Machine-learning estimates, not calculations

Task: estimate the ML-estimated r2SCAN+rVV10 result for ZnS (10-10) (P6_3mc) [4H polytype] with a Pt2Si3 (10-10) (P6_3/mmc) overlayer (remark: this method failed a lab check: work of separation).
Answer: work of separation W_sep 1.14 J/m2